Crystal  Space group  Case  Method  Remark  Result
Ni5 Ru8  R3̄m, No. 166  neutral Ni vacancy defect, Ni-rich growth conditions  ML-r²SCAN  -  formation energy E_f 1.7 eV
Al5 Ga1 Nd5 O18 Rh1  Cm, No. 8  -  ML-r²SCAN  -  G-modulus 116 GPa
amorphous Ba₀.₄₃Ti₀.₃₄Si₀.₂₃Ox  -  -  ML-r2SCAN+rVV10  a learned potential made the glass  E 57 GPa
Ag₂SO₄ (111) contacted by Rh (100)  -  -  ML-r2SCAN+rVV10 with HSE06 band edges  this method failed a lab check  Schottky barrier to the conduction band 1.2 eV
Mn1 Mo1 Zr1  Imma, No. 74  -  ML-r²SCAN  -  free-carrier plasma frequency 3.2 eV
NaRb2InI6  C2  -  ML-r²SCAN  -  ε∞ 3.5
Lu3O4  Fd-3m  -  ML-r²SCAN  -  G-modulus 59 GPa
In1 Mg15  P6̄m2, No. 187  -  ML-r²SCAN  -  free-carrier plasma frequency 5.8 eV
junction between PbHf₀.₂₅Ti₀.₇₅O₃ and LaLuO₃, pseudomorphic on CaTiO₃(001)  -  -  an ML model of a dielectric-dependent hybrid with spin–orbit coupling  this method failed a lab check  CBO (LaLuO₃ − PbHf₀.₂₅Ti₀.₇₅O₃) 3.6 eV
4H SiC (0001)A contacted by Ti₂AlC (0001), coincidence cell 2  -  -  ML-r2SCAN+rVV10 with HSE06 band edges  this method failed a lab check  Schottky barrier to the conduction band 1.8 eV
Pt12 Sb1 Y3  P4/mmm, No. 123  -  ML-r²SCAN  -  free-carrier plasma frequency 2.9 eV
O8 S1 Se1 Sm3 Ti3  P1̄, No. 2  -  ML-r2SCAN+U  -  enthalpy of formation -3.3 eV/atom
C₉H₇SeO₄Zn  Cm, No. 8  H vacancy defect  ML-HSE  further charges may be stable  charge-state transition level (+/0) referenced to the VBM 1.5 eV
a-Al₂O₃–VZr interface  -  -  ML-r²SCAN  a learned potential made the glass  unrelaxed work of separation 3.6 J/m2
Ir1 P1 S3 Sm1  P2₁/c, No. 14  -  ML-r²SCAN  -  hole eff. mass 1.4 mₑ
In1 La1 O6 Te1  P312, No. 149  -  ML-r²SCAN  -  enthalpy of formation -2.1 eV/atom
film of SnO (001) on Na₂S (111)  -  -  ML-r2SCAN+rVV10 with HSE06 band edges  -  VBO (SnO − Na₂S) 0.6 eV
Gd1 Na2 O4 Y1  I4̄m2, No. 119  -  ML-r²SCAN  -  predicted band gap Eg 4.4 eV
Zn2Cd3Te4Se  Cmc21  temperature: 300  ML-r²SCAN  -  Tr(κL)/3 of the isotopically pure material at 300 K (BTE, r2SCAN functional) 4 W/(m K)
Ag2 Hg1 S1 Sn1 Te3  Cm, No. 8  Cu interstitial defect  an ML model of the study of a defect (r2SCAN+rVV10, against HSE06's band edges)  further charges may be stable  energy of formation of the defect with the Fermi energy at the gap centre, in the growth limit that favours it 0.7 eV
Sb (0001) on a Sc₂O₃ (110) substrate  -  -  ML-r2SCAN+rVV10 with HSE06 band edges  -  Schottky barrier to the conduction band 3.2 eV
4H-SiC/a-Si₀.₇Nd₀.₃O₁.₈₅ interface  -  -  ML-r2SCAN with hybrid band edges  a learned potential made the glass; this method failed a lab check; 4f levels left out  conduction band offset (Si₀.₇Nd₀.₃O₁.₈₅ minus 4H-SiC) 2.1 eV
Au1 Ga4 Pd1  I4̄, No. 82  -  ML-r²SCAN  -  free-carrier plasma frequency 6.7 eV
O8 Rb3 W1  I4̄2m, No. 121  -  ML-r²SCAN  -  Tr(κL)/3 of the isotopically pure material at 300 K (BTE, r2SCAN functional) 0.7 W/(m K)